Machine-learning estimates, not calculations

Q: What does surrogate r2SCAN+rVV10 give for CaAg(111) [Cmcm]/TiAlN$_2$(001) [P4/mmm] [rock salt (100)]?
A: The work of separation is 1.19 J/m².

Task: estimate the surrogate r2SCAN+rVV10 result for Ta$_3$AlC$_2$(0001) [P6$_3$/mmc]/BeAl$_2$O$_4$(100) [Pnma] (remark: this method failed a lab check: work of separation).
Answer: work of separation 2.37 J/m²

Task: estimate the surrogate r2SCAN+rVV10 result for Nb$_2$AlC(0001) [P6$_3$/mmc]/SrZrN$_2$(10-14) [R-3m] (remark: this method failed a lab check: work of separation).
Answer: work of separation 1.85 J/m²

Q: What does surrogate r2SCAN+rVV10 give for AgMg(110) on top of WB(112) (remark: this method has passed no lab check, and failed one on pairs that react)?
A: The work of separation is 2.46 J/m².

Task: estimate the surrogate r2SCAN+rVV10 result for Ti$_2$InN(0001) [P6$_3$/mmc]/ZnAl$_2$Se$_4$(100) [I-4] (remark: this method failed a lab check: work of separation).
Answer: work of separation 2.13 J/m²

Task: estimate the surrogate r2SCAN+rVV10 result for Fm-3m Au(110) on P41212 SiO2(100) (remark: this method failed a lab check: work of separation).
Answer: work of separation 1.7 J/m²

Q: What does surrogate r2SCAN+rVV10 give for Fm-3m HfC(100) on Pm-3m ScRh3(110)?
A: The work of separation is 3.2 J/m².

Q: What does surrogate r2SCAN+rVV10 give for La(001) on top of layered boron nitride-structured BN(0001) (remark: this method failed its lab check)?
A: The work of separation is 0.31 J/m².

Task: estimate the surrogate r2SCAN+rVV10 result for AgMg(110) on top of IrO$_2$(101) (remark: this method has passed no lab check, and failed one on pairs that react).
Answer: work of separation 2.77 J/m²

Task: estimate the surrogate r2SCAN+rVV10 result for Ti$_3$O(0001) [P-31c]/KCl(100) [Fm-3m] (remark: this method failed a lab check: work of separation).
Answer: work of separation 0.56 J/m²

Q: What does surrogate r2SCAN+rVV10 give for R-3m KDyS2(10-14) on Cmcm BaCu4S3(011)?
A: The work of separation is 0.8 J/m².

Q: What does surrogate r2SCAN+rVV10 give for P42/mnm IrO2(100) on I4/mcm Ta2Ni(110)?
A: The work of separation is 6.27 J/m².